Approximate values: calculated results with some random noise added.

With the approximate DFT (r2SCAN) functional, the transition level above valence band (+1/-1) for the N–vacancy complex (N$_{\mathrm{P}}$–V$_{\mathrm{P}}$) in InP (indium phosphide) works out to about 1.23 eV.
Result for S on O's site next to Zn on Ga's site in beta-Ga2O3 (C2/m), approximate hybrid DFT (HSE06) level, transition level above valence band (+1/-1): 2.0 eV.
[approximate hybrid DFT (HSE06)] The transition level above valence band (-1/-2) for Li on Mg's site next to Li on Mg's site in MgO (Fm-3m) is 0.97 eV.
Approximate DFT (r2SCAN) puts the transition level above valence band (+1/0) for the Fe–Mg complex (Fe$_{\mathrm{Ga}}$–Mg$_{\mathrm{Ga}}$) in β-gallium(III) oxide at 0.42 eV.
For the transition level above valence band (-2/-3) for the Li–Li complex (Li$_{\mathrm{Al}}$–Li$_{\mathrm{Al}}$) in AlN (aluminum nitride) (remark: Li_Al–Li_Al can rearrange into a lower defect), the approximate DFT (r2SCAN) value is about 1.24 eV.
As for the Li–Ti complex (Li$_{\mathrm{Ga}}$–Ti$_{\mathrm{Ga}}$) in beta-gallium(III) oxide (C2/m), the transition level above valence band (+1/0) with approximate PBE0 comes out at about 1.01 eV.
The value we adopt for the approximate hybrid DFT (HSE06) transition level above valence band (+2/+1) of the Al–vacancy complex (Al$_{\mathrm{Zr}}$–V$_{\mathrm{O}}$) in ordered Hf$_{0.5}$Zr$_{0.5}$O$_2$ (Pc, atomically ordered alloy) is about 1.24 eV.
